Output of a DFT surrogate (not calculations)

With an ML model of a dielectric-dependent hybrid with spin–orbit coupling, we obtain for β-AlGaO3/β-In0.25Ga1.75O3 on β-Al1.25Ga0.75O3(−201) (remark: this method failed a lab check) a valence band offset of the first layer with respect to the second layer of -0.40 eV.